According to ML-r²SCAN, Ta4Ca3Ba9O22 (space group P1) has a shear-wave speed cs of 2.80 km/s. At the ML-r²SCAN level, VRh2NiP2 (space group Pmc21) shows a shear-wave speed cs of 3.14 km/s. At the ML-r²SCAN level, Mg3V5 (space group Cmmm) shows a shear-wave speed cs of 3.29 km/s. At the ML-r²SCAN level, Fe6Si2Au (space group C2/m) shows a shear-wave speed cs of 2.66 km/s. At the ML-r²SCAN+rVV10 level, C2H6ClAgN7 (space group P2_1/c) shows a shear-wave speed cs of 1.68 km/s. According to ML-r²SCAN, Al4AuPd3 (space group P-62m) has a shear-wave speed cs of 2.65 km/s. At the ML-r²SCAN level, SnPtEu (space group P2_13) shows a shear-wave speed cs of 1.28 km/s. At the ML-r²SCAN level, NbPt3Sr8O16 (space group I-42m) shows a shear-wave speed cs of 2.86 km/s. At the ML-r²SCAN level, Rh3Al4TaHf8 (space group Pm) shows a shear-wave speed cs of 2.32 km/s. According to ML-r²SCAN, Ru8Sn3Re2Tm6 (space group P-3m1) has a shear-wave speed cs of 2.43 km/s. According to ML-r²SCAN, Pd5CoTe (space group P4/mmm) has a shear-wave speed cs of 2.18 km/s. According to ML-r²SCAN, SnRh2ZnO6 (space group R3) has a shear-wave speed cs of 3.13 km/s. At the ML-r²SCAN level, IrRhSe3 (space group Pna2_1) shows a shear-wave speed cs of 2.65 km/s. At the ML-r²SCAN+rVV10 level, TiWTeS3 (space group Pm) shows a shear-wave speed cs of 2.12 km/s. At the ML-r²SCAN level, Y2Ra3O6 (space group I4/mmm) shows a shear-wave speed cs of 2.33 km/s. According to ML-r²SCAN, Sc6GeSb2Se3 (space group P2/c) has a shear-wave speed cs of 3.11 km/s.